Machine-learning estimates, not calculations

Crystal & Symmetry & Case & Theory & Remark & Result \\
\hline
zinc-blende GaSb & F$\bar{4}$3m & Mo-Li pair (Mo$_\text{Ga}$–Li$_\text{i}$) & estimated HSE06 & shallow levels aren't counted & donor level (0/+) above E$_v$ 0.35 eV \\
monoclinic ZrO2 & P21/c & Fe on Zr's site next to Sn on Zr's site & ML-predicted HSE06 & shallow levels aren't counted & acceptor ionization energy (-/0) 1.28 eV \\
beta-Ga2O3 & C2/m & Be on Ga's site next to interstitial O & ML-HSE06 & shallow levels aren't counted & donor level (0/+) above E$_v$ 1.02 eV \\
2H-WS$_2$ & - & Ni-Se pair (Ni$_\text{W}$–Se$_\text{S}$) & ML-predicted HSE06 & shallow levels aren't counted & double acceptor level (2-/-) above E$_v$ 1.13 eV \\